Estimates for ideal, clean interfaces

a film of CuScO₂(112̄2) [P6₃/mmc] on Li₂S(110) [Fm3̄m] was studied in ML-predicted r²SCAN+rVV10, where its work of separation equals 1.2 J/m².